Estimates for ideal, clean interfaces

At the ML-predicted r2SCAN+rVV10 level, the hexagonal Tb(10-10)/hexagonal BN(0001) interface (remark: this method failed a lab check: work of separation) shows a work per unit area to separate the interface into two free surfaces of 0.61 J m-2.

According to ML-predicted r2SCAN+rVV10, the rock-salt NbN(100)/cubic Ta3Al2C(100) interface has a work per unit area to separate the interface into two free surfaces of 3.76 J m-2.

According to ML-predicted r2SCAN+rVV10, the CuAu-I-type MnPt(110)/cubic SrTiO3(110) interface (remark: this method failed a lab check: work of separation) has a work per unit area to separate the interface into two free surfaces of 1.37 J m-2.

According to ML-predicted r2SCAN+rVV10, the monoclinic Ta2Te3(20-1)/tetragonal SrCu2O2(100) interface (remark: this method failed a lab check: work of separation) has a work per unit area to separate the interface into two free surfaces of 0.75 J m-2.

According to ML-predicted r2SCAN+rVV10, the hexagonal Nb3Te4(10-10)/SiO2(001) [I-42d] interface (remark: this method failed a lab check: work of separation) has a work per unit area to separate the interface into two free surfaces of 1.26 J m-2.

According to ML-predicted r2SCAN+rVV10, the rhombohedral Bi(0001)/cubic Co2MnSi(111) interface has a work per unit area to separate the interface into two free surfaces of 1.96 J m-2.

At the ML-predicted r2SCAN+rVV10 level, the rhombohedral Ba2NF(0001)/β-Li3Sb(111) interface shows a work per unit area to separate the interface into two free surfaces of 0.69 J m-2.

According to ML-predicted r2SCAN+rVV10, Pm-3m CoGa(110) on Fddd TiGe2(001) has a work per unit area to separate the interface into two free surfaces of 2.84 J m-2.

At the ML-predicted r2SCAN+rVV10 level, the face-centered cubic Pb(111)/tetragonal Ba4As2O(001) interface (remark: this method failed a lab check: work of separation) shows a work per unit area to separate the interface into two free surfaces of 0.93 J m-2.

At the ML-predicted r2SCAN+rVV10 level, Fm-3m Yb(100) on P-3m1 Co2AlSi2(01-11) shows a work per unit area to separate the interface into two free surfaces of 2.42 J m-2.

At the ML-predicted r2SCAN+rVV10 level, the B2 TbZn(110)/hexagonal TiB2(10-11) interface shows a work per unit area to separate the interface into two free surfaces of 2.93 J m-2.

According to ML-predicted r2SCAN+rVV10, P42/mmc PtS(100) on Fm-3m Li2S(111) has a work per unit area to separate the interface into two free surfaces of 1.22 J m-2.

According to ML-predicted r2SCAN+rVV10, the orthorhombic ZrPtGe(001)/orthorhombic NiGe(011) interface has a work per unit area to separate the interface into two free surfaces of 2.53 J m-2.

At the ML-predicted r2SCAN+rVV10 level, Fm-3m NdSe(100) on P63/mmc BN(0001) (remark: this method failed a lab check: work of separation) shows a work per unit area to separate the interface into two free surfaces of 0.36 J m-2.

At the ML-predicted r2SCAN+rVV10 level, the cubic ErSb(100)/cubic TaC(100) interface shows a work per unit area to separate the interface into two free surfaces of 1.42 J m-2.

At the ML-predicted r2SCAN+rVV10 level, P21/m HfS3(001) on Cmcm CsCuO(100) shows a work per unit area to separate the interface into two free surfaces of 0.43 J m-2.

At the ML-predicted r2SCAN+rVV10 level, the tetragonal CoSn2(100)/hexagonal Mg(0001) interface shows a work per unit area to separate the interface into two free surfaces of 1.52 J m-2.

At the ML-predicted r2SCAN+rVV10 level, the face-centered cubic Au(111)/tetragonal VNi3(112) interface shows a work per unit area to separate the interface into two free surfaces of 3.36 J m-2.

At the ML-predicted r2SCAN+rVV10 level, the tetragonal W2B(001)/B1 LiF(100) interface (remark: this method failed a lab check: work of separation) shows a work per unit area to separate the interface into two free surfaces of 0.68 J m-2.

According to ML-predicted r2SCAN+rVV10, the rhombohedral Al2O3(0001)/trigonal Nd2O2Se(0001) interface has a work per unit area to separate the interface into two free surfaces of 1.87 J m-2.

According to ML-predicted r2SCAN+rVV10, the cubic RuAl(110)/rhombohedral Bi2GeTe4(0001) interface (remark: this method failed a lab check: work of separation) has a work per unit area to separate the interface into two free surfaces of 1.34 J m-2.

According to ML-predicted r2SCAN+rVV10, the pyrite-type PdAs2(110)/cubic YPd3(100) interface has a work per unit area to separate the interface into two free surfaces of 2.45 J m-2.

According to ML-predicted r2SCAN+rVV10, the orthorhombic CrB(021)/orthorhombic OsP2(001) interface (remark: this method failed a lab check: work of separation) has a work per unit area to separate the interface into two free surfaces of 4.62 J m-2.

According to ML-predicted r2SCAN+rVV10, Pnma GeS(001) on F-43m AlSb(110) has a work per unit area to separate the interface into two free surfaces of 0.44 J m-2.